Machine-learning estimates, not calculations

- Mo$_5$Si$_3$(110) grown on LiC(011): surrogate r²SCAN+rVV10 (remark: this method failed a lab check: work of separation) work of interfacial separation 1.8 J/m²
- ZrGe$_2$(021) grown on RuO$_2$(110): surrogate r²SCAN+rVV10 work of interfacial separation 2.2 J/m²
- Cu$_3$Au(111) grown on RuAs$_2$(001): surrogate r²SCAN+rVV10 (remark: this method failed a lab check: work of separation) work of interfacial separation 2.3 J/m²
- Mo(110) grown on V$_2$C(111): surrogate r²SCAN+rVV10 work of interfacial separation 4.7 J/m²
- La(111) bonded to MgCO$_3$(10$\bar{1}$4): surrogate r²SCAN+rVV10 (remark: this method failed a lab check: a work of adhesion's change between two substrates) work of separation (WoS) 0.6 J/m²
- TiIr$_3$(100) grown on AgI(110): surrogate r²SCAN+rVV10 (remark: this method failed a lab check: work of separation) work of interfacial separation 1.8 J/m²
- LaZn(111) grown on ScBO$_3$(10$\bar{1}$1): surrogate r²SCAN+rVV10 (remark: this method failed a lab check: work of separation) work of interfacial separation 1.1 J/m²
- MgAu(110) grown on SrHg(110): surrogate r²SCAN+rVV10 work of interfacial separation 1.5 J/m²
- Co$_2$Si(101) grown on Nb(110): surrogate r²SCAN+rVV10 work of interfacial separation 5.2 J/m²
- TiH$_2$(101) grown on TaTe$_2$(20$\bar{1}$): surrogate r²SCAN+rVV10 work of interfacial separation 0.7 J/m²
- Sn(101) grown on Cu(110): surrogate r²SCAN+rVV10 work of interfacial separation 2.2 J/m²
- LaSe(100) grown on LiRhO$_2$(10$\bar{1}$4): surrogate r²SCAN+rVV10 (remark: this method failed a lab check: work of separation) work of interfacial separation 2.6 J/m²
- Co$_2$AlSi$_2$(11$\bar{2}$0) grown on Ag$_2$BaSnS$_4$(001): surrogate r²SCAN+rVV10 (remark: this method failed a lab check: work of separation) work of interfacial separation 1.3 J/m²
- Al(001) bonded to anatase-structured TiO$_2$(101): surrogate r²SCAN+rVV10 (remark: this method failed a lab check: a work of adhesion's change between two substrates) work of separation (WoS) 1 J/m²
- RbAlF$_4$(100) grown on TcP$_3$(100): surrogate r²SCAN+rVV10 work of interfacial separation 0.5 J/m²
- bcc W(110) grown on Mo$_2$GaC(0001): surrogate r²SCAN+rVV10 work of interfacial separation 6 J/m²